Surrogate-model predictions

formula  method  remark  result
cubic TiW(111) [bcc (111)] deposited on cubic Rh(100)  estimated r2SCAN+rVV10  -  work of interfacial separation 5.9 J/m2
tetragonal TaAs(103) deposited on orthorhombic BaPd(111)  estimated r2SCAN+rVV10  -  work of interfacial separation 1.6 J/m2
Al(001) on Li3PO4(110) (lithiophosphate structure)  estimated r2SCAN+rVV10  this method failed a lab check: a work of adhesion's change between two substrates  work of separation (WoS) 0.4 J/m2
Cd(0001) bonded to CoSi2(111)  estimated r2SCAN+rVV10  this method has passed no lab check, and failed one on pairs that react  work of separation (WoS) 1.8 J/m2
Fm-3m Co(110) on Pnnm PtGe2(101)  estimated r2SCAN+rVV10  -  work of interfacial separation 3 J/m2
cubic Rh(110) deposited on rhombohedral In6WO12(11-20)  estimated r2SCAN+rVV10  this method failed a lab check: work of separation  work of interfacial separation 1.9 J/m2
hexagonal WC(11-20) deposited on cubic MgCu2(110)  estimated r2SCAN+rVV10  -  work of interfacial separation 3.6 J/m2
Ni(111) bonded to WC-ended W2C(110)  estimated r2SCAN+rVV10  this method has passed no lab check, and failed one on pairs that react  work of separation (WoS) 4.1 J/m2
Zr(0001) on TaSi2(11−21) (C40 structure)  estimated r2SCAN+rVV10  this method has passed no lab check, and failed one on pairs that react  work of separation (WoS) 4.1 J/m2
orthorhombic CaSO4(001) deposited on cubic PbS(111)  estimated r2SCAN+rVV10  -  work of interfacial separation 0.2 J/m2
cubic YRh2(100) deposited on trigonal MgI2(0001)  estimated r2SCAN+rVV10  this method failed a lab check: work of separation  work of interfacial separation 0.6 J/m2
Ce(001) on TiO2-ended SrTiO3(001) (cubic perovskite structure)  estimated r2SCAN+rVV10  this method failed a lab check: a work of adhesion's change between two substrates  work of separation (WoS) 2.5 J/m2